Machine-learning estimates for known or invented materials (not first-principles results):

ML-r²SCAN+rVV10 gives NaCuTiS3 (Pca21) (at 300 K) a lattice thermal conductivity without isotope scattering of 1.64 W m⁻¹ K⁻¹.